| Formula | Symmetry | Case | Functional | Remark | Result |
|---|---|---|---|---|---|
| Sc8Nb2ZnRuO10 | R-3m | - | ML-r²SCAN, quasi-harmonic to first order | - | average linear CTE at room temperature (r2SCAN) 8.9 10⁻⁶/K |
| PbTi0.25Hf0.75O3/LaY0.25Sc0.75O3, pseudomorphic on PbSnO3(001) | - | - | an ML model of a dielectric-dependent hybrid+SOC | this method failed a lab check | valence band step from LaSc0.75Y0.25O3 to PbHf0.75Ti0.25O3 0.88 eV |
| ThRhPS | Cm, monoclinic | - | ML-r²SCAN | - | K_0 124 GPa |
| MnSrS2 | R-3m | - | ML-HSE06+D3 | - | estimated band gap E_g 3.03 eV |
| amorphous Si59Sr32Ba9 oxynitride with 49% N | - | - | ML-r²SCAN+rVV10 | a learned potential made the glass | material density 3.77 g/cm3 |
| LiTlCuInS4 | I-4, tetragonal | - | ML-r²SCAN | - | hole effective mass m_h* 1.23 m_e |
| KTlF2 | P2_1/m, monoclinic | fluorine antisite on the potassium site | ML-DD-RSH-CAM | further charges may be stable | E(+/0) - E_VBM 1.49 eV |
| LaY4Am3Te4O24 | Cc, monoclinic | missing oxygen atom | ML-DD-RSH-CAM | further charges may be stable | E(+/0) - E_VBM 2.47 eV |
| silicon aluminum oxynitride glass (Si0.68Al0.32O0.379N0.974) | - | - | ML-r²SCAN | a learned potential made the glass | low-frequency dielectric constant 8.5 |
| CaZnF4(101) covered by MgSb2O6(100) | - | - | ML-r²SCAN+rVV10 with HSE06 band edges | - | valence band step from CaZnF4 to MgSb2O6 1.42 eV |
| Sc11Al2Ge8 | I4/mmm | (112) surface | ML-r²SCAN | - | surface energy γ 1.31 J m-2 |
| C16H11AgN4O3 | P-1 | - | ML-r²SCAN+rVV10 | - | E_f -0.05 eV/atom |
| C10H16O4S2(1-10) | P-1, triclinic | - | ML-r²SCAN | - | surface energy γ 0.05 J m-2 |
| TaTiSn(001) | I4/mmm, tetragonal | - | ML-r²SCAN | - | surface energy γ 1.05 J m-2 |
| Ni16Pt16Ge6Si24BSb | P1 | - | ML-r²SCAN | - | K_0 177 GPa |
| Ga–Ge–Se glass (63 at.% Ga, 10 at.% Ge and 27 at.% Se) | - | - | ML-r²SCAN+D3 | a learned potential made the glass | energy of formation per atom -0.36 eV/atom |
| Ba–As–Se glass (36 at.% Ba, 16 at.% As and 48 at.% Se) | - | - | ML-r²SCAN | a learned potential made the glass | low-frequency dielectric constant 16.0 |
| Bi2GeTe4(0001) covered by TlCl(110) | - | - | ML-r²SCAN+rVV10 with HSE06 band edges | - | valence band step from Bi2GeTe4 to TlCl -0.79 eV |
| NaYZn2F8 | I422, tetragonal | sodium vacancy diffusion, ion charge: 1, path: the easiest | ML-r²SCAN on a learned potential's paths | - | migration energy ΔE_m 0.78 eV |
| β-Ga1.75In0.25O3/β-Ga0.75Al1.25O3, pseudomorphic on β-Al0.5Ga1.5O3(001) | - | - | an ML model of a dielectric-dependent hybrid+SOC | this method failed a lab check | conduction band step from β-In0.25Ga1.75O3 to β-Al1.25Ga0.75O3 1.33 eV |
| Ca4In2Te5(11-20) | P-3m1, trigonal | - | ML-r²SCAN+rVV10 | - | ionisation energy 4.00 eV |
| amorphous Si81Mg19 oxide | - | - | ML-HSE | a learned potential made the glass | estimated gap with tail states 5.69 eV |
| Sr3Si2As4 | C2/c | - | ML-r²SCAN and r²SCAN+rVV10 | - | high-frequency dielectric constant 8.5 |
| RhPt | Pm-3m | (100) surface | ML-r²SCAN | - | work function φ 5.17 eV |